{"compound": "LuSiS", "space_group": "No. 129", "method": "ML-DFT-r2SCAN", "reflectivity for light of wavelength 633 nm [%]": 53.2}
{"compound": "CaRu2Zr2", "space_group": "No. 139", "method": "ML-DFT-r2SCAN", "reflectivity for light of wavelength 633 nm [%]": 47.1}